Machine-learning estimates, not calculations

HfZrO4 (space group Pc), complex of a single Ta atom replacing Zr and Ta occupying one Hf site at nearest-neighbour separation, an ordered alloy by estimated HSE06 => binding energy of the pair in charge state -4 0.32 eV
zinc-blende ZnSe (space group F-43m), Si on Zn's site next to Sr on Zn's site by ML-predicted HSE06 => equilibrium binding energy at the conduction band's bottom 0.33 eV
baddeleyite (ZrO2), Ti-on-Zr substitution and W substituting for Zr side by side by ML-HSE06 => binding energy (positive if they attract) (Ti_Zr(-1) + W_Zr(0) → Ti_Zr–W_Zr(-1)) 0.07 eV
wurtzite GaN (space group P63mc), substitutional Mn on the Ga sublattice paired with an Y_Ga substitution by ML-HSE06 => binding energy of the -1 complex 0.08 eV
alpha-quartz SiO2 (space group P3221), I on O's site next to interstitial H by ML-predicted HSE06 => binding energy of the +2 complex -0.67 eV
orthorhombic Si2N2O, one Co atom in an interstitial position adjacent to one C atom in place of a host N atom by ML-estimated HSE06 => charge-neutral pair binding energy 3.72 eV
c-Si, vanadium at an interstitial site neighboring a substitutional scandium impurity by surrogate HSE06 => binding energy (positive if they attract) (Sc_Si(-1) + vanadium_i(+2) → Sc_Si–vanadium_i(+1)) 1.36 eV
cubic InP (space group F-43m), Y in place of one In atom beside a Nb_In substitution by estimated HSE06 => stabilization energy of the pair in Nb_In(0) + Y_In(0) → Nb_In–Y_In(0) 0.06 eV